Learned estimates of DFT results for real and hypothetical materials:

CePbGe (#63) was studied in ML-r²SCAN, where its bulk modulus B equals 54 GPa. LaAl₃(BO₃)₄ (#155) was studied in ML-r²SCAN, where its bulk modulus B equals 199 GPa. HgBiAs (#12) was studied in ML-r²SCAN+rVV10, where its bulk modulus B equals 29.6 GPa. Within ML-r²SCAN, ErGa₃ (#150) is found to have a bulk modulus B of 79 GPa. Within ML-r²SCAN, Al6Ga3Sn2Pd10 (P4322) is found to have a bulk modulus B of 142 GPa. MgSn₅ (#12) was studied in ML-PBEsol, where its bulk modulus B equals 49.4 GPa. P₄O₉ (tetraphosphorus nonaoxide) (#62) was studied in ML-r²SCAN+rVV10, where its bulk modulus B equals 36.1 GPa. K₆ZnNiPd₆O₁₆ (#12) was studied in ML-r²SCAN+U, where its bulk modulus B equals 82 GPa.